Machine-learning estimates, not calculations

diamond-cubic Ge [Fd-3m], Na on Ge's site next to interstitial Cu / ML-estimated HSE06 (remark: shallow levels aren't counted) / (−/2−) defect level below the bottom of the conduction band 0.21 eV
Ga1 N1, C–Mo complex (C_Ga–Mo_Ga) / surrogate HSE06 / binding energy for (C_Ga-Mo_Ga) (q = +3) from C_Ga (q = +1) + Mo_Ga (q = +2) (positive if bound) -0.01 eV
In1 P1, interstitial C diffusion, charge state -2 / ML-r2SCAN / migration barrier 1.21 eV
Al1 N1, Nb–W complex (Nb_Al–W_Al) / ML-predicted HSE06 (remark: shallow levels aren't counted) / (0/−) defect level above the top of the valence band 4.65 eV
B1 N1 [F-43m, No. 216], O–Sr complex (O_N–Sr_B) / ML-estimated HSE06 (remark: shallow levels aren't counted) / (2+/+) defect level below the bottom of the conduction band 5.72 eV
quartz (SiO₂) [P3₂21, No. 154], Ga–Be complex (Ga_O–Beᵢ) / surrogate HSE06 / binding energy for Fermi level at the conduction band minimum (positive if bound) 1.15 eV
Si, Zn–Na complex (Zn_Si–Naᵢ) / ML-HSE06 / binding energy for (Zn_Si-Naᵢ) (q = 0) from Zn_Si (q = -1) + Naᵢ (q = +1) (positive if bound) 0.75 eV
sapphire (Al₂O₃), Ge–Sb complex (Ge_Al–Sb_Al) / surrogate HSE06 (remark: shallow levels aren't counted) / (−/3−) defect level above the top of the valence band 7.19 eV